Estimates from a network trained on simulations for known or invented materials:

Formula	Symmetry	System	Functional	Remark	Result
amorphous Si13Sb11Se76	-	-	ML-r²SCAN+D3	a learned potential made the glass	estimated E_g excluding tail states 1.56 eV
Ga–Te–S glass (19 at.% Ga, 66 at.% Te and 15 at.% S)	-	-	ML-r²SCAN+rVV10	a learned potential made the glass	density 5.19 g/cm^3
PtScRu₂	Pmma	-	ML-r²SCAN	-	plasma frequency ω_p 5.05 eV
AuRhLa₃	P2₁/m	(001) slab	ML-r²SCAN	-	γ_surf 0.71 J/m²
Ba₂ZrO₄(110) with a Ni₂B(110) overlayer	-	-	ML-r²SCAN+rVV10	this method failed a lab check	separation work 1.78 J/m²
hexagonal C(0001) with a CaCd₂As₂(0001) overlayer	-	-	ML-r²SCAN+rVV10	this method failed a lab check	separation work 0.37 J/m²
Y–Si–O glass (56 at.% Y, 36 at.% Si and 8 at.% O, ρ = 2.878 g/cm³)	-	-	ML-r²SCAN+rVV10	a learned potential made the glass	energy of formation -0.76 eV per atom
interface between V₃Ge and InAlAs₂(001)	-	-	ML-r²SCAN with HSE06 band edges	this method failed a lab check	Schottky barrier height for electrons 0.61 eV